Estimated by a model fitted to DFT

h-BN (P63/mmc), Cl on N's site next to Hf on B's site / estimated DFT-HSE06 / pair binding energy ((Cl_N-Hf_B)³⁺ from Cl_N²⁺ + Hf_B⁺, energy cost of separating the pair): -0.98 eV
2H-MoS2 (P63/mmc), Ti on Mo's site next to Zr on Mo's site / ML-predicted DFT-HSE06 / pair binding energy (E_F at midgap, energy cost of separating the pair): -0.53 eV
3C-carborundum, fluorine-sodium pair (F_Si–Na_i) / estimated DFT-HSE06 / pair binding energy ((F_Si-Na_i)⁻ from F_Si⁻ + Na_i⁺ + e⁻, energy cost of separating the pair): 2 eV
C (Fd-3m), F on C's site next to a vacancy of C / surrogate DFT-HSE06 / pair binding energy ((F_C-V_C)⁺ from F_C⁺ + V_C⁰, energy cost of separating the pair): 5.74 eV